Rough figures, taken from calculations and perturbed at random.

The (+/0) defect level above the top of the valence band for Nb substituting for Hf adjacent to a F interstitial defect in baddeleyite-type HfO2 (remark: Nb_Hf–F_i can rearrange into a lower defect), according to approximate HSE06, is about 0.4 eV.
If you need the (4+/3+) defect level above the top of the valence band for Nb substituting for Hf adjacent to a N interstitial defect in baddeleyite-type HfO2 (remark: Nb_Hf–N_i can rearrange into a lower defect), approximate PBE0 gives about 1.39 eV.
The approximate HSE06 value of the (2+/+) defect level above the top of the valence band for Fe on Ti's site next to a vacancy of O in tetragonal SrTiO3 (I4/mcm) (remark: sensitive to the host's soft mode; the perfect host can distort, which the reference lacks) is 0.59 eV.
For Ca substituting for Hf adjacent to Nb substituting for Hf in m-HfO2, the approximate r2SCAN (-/2-) defect level above the top of the valence band is about 3.23 eV.
When Y substituting for Ca adjacent to a native F interstitial in cubic CaF2 (Fm-3m, no. 225) (remark: the host may rearrange around Y_Ca–F_i(-1); the host may rearrange around Y_Ca–F_i(-2)) is treated with approximate r2SCAN, the (-/2-) defect level above the top of the valence band is 7.7 eV.
In this work, the (2-/3-) defect level above the top of the valence band for a vacancy of O next to a vacancy of O in ZrSiO4 (I41/amd) at the approximate r2SCAN level is about 5.4 eV.
